Ge12H12NaO12Sm (P2_1, no. 4) / ML-r²SCAN+rVV10 (remark: 4f levels left out) / predicted least direct gap slope with log volume 1.77 eV
MgCuIn2 (Cmcm, no. 63) / ML-DFT-r2SCAN / elastic constant (C11) 102 GPa
Ge4Bi4As6Se13 (P4_2/m, no. 84) / ML-DFT-r2SCAN / gap slope with pressure -126 meV/GPa
Sr7Cr8As8 (P4_2, no. 77) / ML-DFT-r2SCAN / magnetisation 0.008 T
Cs2GeI2F4 (I4/mmm, no. 139) / ML-r²SCAN+rVV10 / electron density of states mass 0.61 m_e
Ba4Sb2O(001) [I4/mmm]/K2HgO2(001) [I4/mmm], fit 2 / ML-r²SCAN+rVV10 with HSE06 band edges / conduction offset (film less substrate) 0.37 eV
BaSrCa4 (F-43m, no. 216) / ML-DFT-r2SCAN / states at Fermi level with spin-orbit coupling 0.84 per eV per atom
LaMg3N3 (C2/m) / ML-DFT-r2SCAN / hole Frohlich coupling 2.07
SbSO3F (P21) / ML-DFT-r2SCAN / gap slope with pressure -5 meV/GPa
K2CdI2F2 (I4/mmm, no. 139) / ML-r²SCAN+rVV10 shifted to the HSE06 gap / direct absorption at 589 nm 0.0 per μm
SrMnPtN2 (I4/mcm) / ML-DFT-r2SCAN / mean field temperature 739 K
In(101) on a MgCO3(10−14) substrate / ML-r²SCAN+rVV10 (remark: this method failed a lab check) / contact angle 113 degrees
Sr2BaF7 (C2/m, no. 12) / ML-DFT-r2SCAN / cohesive energy 4.87 eV/atom
ZnMnZrS4 (Imma, no. 74), neutral Zr-site vacancy (VZr) / ML-DFT-r2SCAN / change of the net moment by a vacancy 0.022 μB
Zr2Ni(101) [I4/mcm] grown on MgO(100) [Fm-3m] / ML-r²SCAN+rVV10 / interface dipole 1.89 eV
Sr8PdGe2 (C2/m, no. 12) / ML-DFT-r2SCAN / width of hyperbolic range 0.000 eV